Machine-learning estimates, not calculations

- NbN(10-11) (P-6m2)/SrMg(111) (Pm-3m) interface: ML-r2SCAN+rVV10 work of separation 2 J m-2
- Ti2GaC(0001) (P63/mmc)/Ge4As2Te7(0001) (R-3m) interface: ML-r2SCAN+rVV10 (remark: this method failed a lab check: work of separation) work of separation 2.6 J m-2
- PtIn2(110) (Fm-3m)/Si(110) (Fd-3m) interface: ML-r2SCAN+rVV10 (remark: this method failed a lab check: work of separation) work of separation 2.1 J m-2
- AlPO4(0001) (P3121)/Ca3VN3(010) (Cmcm) interface: ML-r2SCAN+rVV10 work of separation 2.5 J m-2
- Co(100) (Fm-3m)/Mo3Te4(11-20) (R-3) interface: ML-r2SCAN+rVV10 work of separation 1.6 J m-2
- PdCoO2(01-12) (R-3m)/Mo3Ga(110) (Pm-3n) interface: ML-r2SCAN+rVV10 work of separation 3.2 J m-2
- Rh(111) in contact with LaInO3(001) (orthorhombic perovskite type): ML-r2SCAN+rVV10 (remark: this method failed a lab check: a work of adhesion's change between two substrates) work of separation 1.9 J m-2
- ScAl3(100) (Pm-3m)/AlB2(0001) (P6/mmm) interface: ML-r2SCAN+rVV10 work of separation 3 J m-2
- WSi2(001) (I4/mmm)/MgCu2(100) (Fd-3m) interface: ML-r2SCAN+rVV10 work of separation 3 J m-2
- Mo3Te4(01-12) (R-3)/InP(110) (F-43m) interface: ML-r2SCAN+rVV10 (remark: this method failed a lab check: work of separation) work of separation 0.5 J m-2
- Ba(110) on Ca-ended CaZrO3(010) (orthorhombic perovskite structure): ML-r2SCAN+rVV10 (remark: this method failed a lab check: a work of adhesion's change between two substrates) work of separation 0.8 J m-2
- Ti2AlN(0001) (P63/mmc)/Mo2C(101) (Pbcn) interface: ML-r2SCAN+rVV10 work of separation 4.8 J m-2